Estimated by a model fitted to DFT

formula	system	functional	remark	result
α-Al2O3	complex of substitutional Fe on the Al site and the N_O substitutional defect at nearest-neighbour separation	ML-HSE06	-	binding energy of the neutral pair 0.58 eV
monoclinic HfO2	nearest-neighbour configuration of the Ta-on-Hf substitution and Cu substituting for Hf	surrogate HSE06	shallow levels aren't counted	depth of the +2/+1 level below the CBM 5.38 eV
monoclinic Ga2O3	Ca on the Ga sublattice in the first coordination shell of I at a site normally held by O	estimated HSE06	shallow levels aren't counted	depth of the +1/0 level below the CBM 3.05 eV